{"compound": "Zr2BeBN", "space_group": "#187", "method": "ML-r²SCAN", "transverse elastic wave velocity vt [km/s]": 5.35}
{"compound": "Ca2Hf2Cu4AsHO13", "space_group": "P-1", "method": "ML-r²SCAN", "transverse elastic wave velocity vt [km/s]": 3.14}
{"compound": "MnCoPd2", "space_group": "#123", "method": "ML-r²SCAN", "transverse elastic wave velocity vt [km/s]": 2.58}
{"compound": "Ba2Au2Sn", "space_group": "#160", "method": "ML-r²SCAN", "transverse elastic wave velocity vt [km/s]": 1.40}
{"compound": "Na2HgSiSe2S2", "space_group": "#5", "method": "ML-r²SCAN", "transverse elastic wave velocity vt [km/s]": 1.59}
{"compound": "La2MgZr", "space_group": "P4/mmm", "method": "ML-r²SCAN", "transverse elastic wave velocity vt [km/s]": 2.02}
{"compound": "La9Mg5Pd2Pt5", "space_group": "#2", "method": "ML-r²SCAN", "transverse elastic wave velocity vt [km/s]": 1.64}
{"compound": "Ca3YScSb4", "space_group": "Cc", "method": "ML-r2SCAN+rVV10", "transverse elastic wave velocity vt [km/s]": 2.50}
{"compound": "Fe2SeS", "space_group": "P4mm", "method": "ML-r2SCAN+rVV10", "transverse elastic wave velocity vt [km/s]": 2.09}
{"compound": "LaAtBr2", "space_group": "#194", "method": "ML-r2SCAN+rVV10", "transverse elastic wave velocity vt [km/s]": 1.31}
{"compound": "Ba6S2Se", "space_group": "#12", "method": "ML-r²SCAN", "transverse elastic wave velocity vt [km/s]": 1.38}
{"compound": "ZrRu3B2", "space_group": "#191", "method": "ML-r²SCAN", "transverse elastic wave velocity vt [km/s]": 3.69}
{"compound": "Mn5AgAs2", "space_group": "#225", "method": "ML-r²SCAN", "transverse elastic wave velocity vt [km/s]": 2.05}
{"compound": "Y3Cu4S4O2", "space_group": "#139", "method": "ML-r²SCAN", "transverse elastic wave velocity vt [km/s]": 2.84}
{"compound": "VTe3", "space_group": "#11", "method": "ML-r2SCAN+rVV10", "transverse elastic wave velocity vt [km/s]": 1.52}
{"compound": "Sr5In5Ga2", "space_group": "#12", "method": "ML-r²SCAN", "transverse elastic wave velocity vt [km/s]": 2.03}
{"compound": "DyWCo4", "space_group": "#55", "method": "ML-r²SCAN", "transverse elastic wave velocity vt [km/s]": 2.31}
{"compound": "Ta4GePN2", "space_group": "#187", "method": "ML-r²SCAN", "transverse elastic wave velocity vt [km/s]": 2.85}
{"compound": "Cu2HgCaSe4", "space_group": "#31", "method": "ML-r2SCAN+rVV10", "transverse elastic wave velocity vt [km/s]": 1.35}
{"compound": "Zr4NiCuAs2", "space_group": "#6", "method": "ML-r²SCAN", "transverse elastic wave velocity vt [km/s]": 3.34}
{"compound": "Pd5Cu4Al", "space_group": "#123", "method": "ML-r²SCAN", "transverse elastic wave velocity vt [km/s]": 2.31}
{"compound": "Al2VP", "space_group": "#115", "method": "ML-r2SCAN+rVV10", "transverse elastic wave velocity vt [km/s]": 4.54}
{"compound": "V7Ge", "space_group": "#139", "method": "ML-r²SCAN", "transverse elastic wave velocity vt [km/s]": 3.08}
{"compound": "Ni6AlGe", "space_group": "#123", "method": "ML-r²SCAN", "transverse elastic wave velocity vt [km/s]": 3.44}